A fitted model's guesses for materials that may not exist (not simulated directly):

Calculations on monolayer SnSe on Sb(0001) with ML-r2SCAN+rVV10 yield a Wad (unrelaxed) of 0.37 J/m².